Within ML-r2SCAN, Ge0.54Hf0.46O1.63N0.24 glass (remark: a learned potential made the glass) is found to have a zero-frequency dielectric constant of 13. Within ML-r2SCAN, SiO2–K2O glass (90.7 mol% SiO2, 9.3 mol% K2O) (remark: a learned potential made the glass) is found to have a zero-frequency dielectric constant of 4.9. In2O3–Ga2O3–Y2O3 glass (70 mol% In2O3, 23 mol% Ga2O3, 7 mol% Y2O3) was studied in ML-r2SCAN (remark: a learned potential made the glass), where its zero-frequency dielectric constant equals 15. amorphous Ca63Si37 oxynitride with 37% N was studied in ML-r2SCAN (remark: a learned potential made the glass), where its zero-frequency dielectric constant equals 13. Within ML-r2SCAN, SiO2–La2O3–Al2O3 glass (85.7 mol% SiO2, 8.6 mol% La2O3, 5.7 mol% Al2O3) (remark: a learned potential made the glass) is found to have a zero-frequency dielectric constant of 6.6. SiO2–Na2O–TiO2 glass (87.8 mol% SiO2, 5.8 mol% Na2O, 6.3 mol% TiO2) was studied in ML-r2SCAN (remark: a learned potential made the glass), where its zero-frequency dielectric constant equals 4.7. Si0.65B0.22Ca0.13O0.19N1.05 glass was studied in ML-r2SCAN (remark: a learned potential made the glass), where its zero-frequency dielectric constant equals 9. amorphous Fe48Si52 at 2.608 g/cm³ was studied in ML-r2SCAN (remark: a learned potential made the glass), where its zero-frequency dielectric constant equals 17. Hf0.61Si0.28Zn0.11O1.33N0.37 glass was studied in ML-r2SCAN (remark: a learned potential made the glass), where its zero-frequency dielectric constant equals 16. Sr19B81 glass (at.%, density 2.172 g/cm³) was studied in ML-r2SCAN (remark: a learned potential made the glass), where its zero-frequency dielectric constant equals 14. HfO2–K2O–ZrO2 glass (75.1 mol% HfO2, 10.5 mol% K2O, 14.4 mol% ZrO2) was studied in ML-r2SCAN (remark: a learned potential made the glass), where its zero-frequency dielectric constant equals 17. Al2O3–La2O3–B2O3 glass (57 mol% Al2O3, 24 mol% La2O3, 19 mol% B2O3) was studied in ML-r2SCAN (remark: a learned potential made the glass), where its zero-frequency dielectric constant equals 12. Within ML-r2SCAN, PbO–TeO2–Na2O glass (46 mol% PbO, 39.1 mol% TeO2, 14.9 mol% Na2O) (remark: a learned potential made the glass) is found to have a zero-frequency dielectric constant of 16. Ag24Ge3Te73 glass (at.%) was studied in ML-r2SCAN (remark: a learned potential made the glass), where its zero-frequency dielectric constant equals 37. Within ML-r2SCAN, amorphous Te65B35 oxide (remark: a learned potential made the glass) is found to have a zero-frequency dielectric constant of 16. amorphous Sn45Te42S13 was studied in ML-r2SCAN (remark: a learned potential made the glass), where its zero-frequency dielectric constant equals 39. Ta2O5–HfO2–MgO glass (39.9 mol% Ta2O5, 49 mol% HfO2, 11.2 mol% MgO) was studied in ML-r2SCAN (remark: a learned potential made the glass), where its zero-frequency dielectric constant equals 18. Al2O3–WO3–TiO2 glass (57.5 mol% Al2O3, 22 mol% WO3, 20.5 mol% TiO2) was studied in ML-r2SCAN (remark: a learned potential made the glass), where its zero-frequency dielectric constant equals 11. Within ML-r2SCAN, Y2O3–ZrO2–Nb2O5–HfO2 glass (60.8 mol% Y2O3, 25 mol% ZrO2, 5.8 mol% Nb2O5, 8.3 mol% HfO2) (remark: a learned potential made the glass) is found to have a zero-frequency dielectric constant of 20. Within ML-r2SCAN, amorphous In37As42Se10Te11 (remark: a learned potential made the glass) is found to have a zero-frequency dielectric constant of 23. Si0.66Ta0.28Nb0.06O1.61N0.38 glass was studied in ML-r2SCAN (remark: a learned potential made the glass), where its zero-frequency dielectric constant equals 8. amorphous Ti36Hf24Nb23Ta17 oxide was studied in ML-r2SCAN (remark: a learned potential made the glass), where its zero-frequency dielectric constant equals 23. C19Te39H42 glass (at.%, density 2.045 g/cm³) was studied in ML-r2SCAN (remark: a learned potential made the glass), where its zero-frequency dielectric constant equals 16. Within ML-r2SCAN, ZrO2–Nb2O5–Bi2O3 glass (76.5 mol% ZrO2, 11.7 mol% Nb2O5, 11.7 mol% Bi2O3) (remark: a learned potential made the glass) is found to have a zero-frequency dielectric constant of 25. Within ML-r2SCAN, TeO2–Ta2O5–Nb2O5 glass (76.5 mol% TeO2, 21.6 mol% Ta2O5, 1.9 mol% Nb2O5) (remark: a learned potential made the glass) is found to have a zero-frequency dielectric constant of 23. Within ML-r2SCAN, HfO2–Ga2O3–SrO glass (65.1 mol% HfO2, 14.3 mol% Ga2O3, 20.6 mol% SrO) (remark: a learned potential made the glass) is found to have a zero-frequency dielectric constant of 16. Within ML-r2SCAN, amorphous Ti63Ga37 oxide (remark: a learned potential made the glass) is found to have a zero-frequency dielectric constant of 22. Within ML-r2SCAN, TiO2–SrO glass (78 mol% TiO2, 22 mol% SrO) (remark: a learned potential made the glass) is found to have a zero-frequency dielectric constant of 25. amorphous In31Zr29Zn26Ga14 oxide was studied in ML-r2SCAN (remark: a learned potential made the glass), where its zero-frequency dielectric constant equals 17. amorphous Ge30P13Si12Te45 was studied in ML-r2SCAN (remark: a learned potential made the glass), where its zero-frequency dielectric constant equals 23. Within ML-r2SCAN, Ge27Sb32Se41 glass (at.%) (remark: a learned potential made the glass) is found to have a zero-frequency dielectric constant of 26. ZnO–SiO2–SnO2–Al2O3 glass (55.3 mol% ZnO, 19.1 mol% SiO2, 19.1 mol% SnO2, 6.4 mol% Al2O3) was studied in ML-r2SCAN (remark: a learned potential made the glass), where its zero-frequency dielectric constant equals 11.